Q: What does ML-r2SCAN give for tetragonal Ca2BeC2O7 [P-421m]?
A: The static dielectric constant is 8.3.

Q: What does ML-r2SCAN and r2SCAN+rVV10 give for CsGeBSbTe5 [P2]?
A: The static dielectric constant is 15.4.

Q: What does ML-r2SCAN+U give for triclinic SnV2O7 [P1]?
A: The static dielectric constant is 13.1.

Task: estimate the ML-r2SCAN result for monoclinic ordered NdTa0.1Nb0.9O4 [P2].
Answer: static dielectric constant 27.8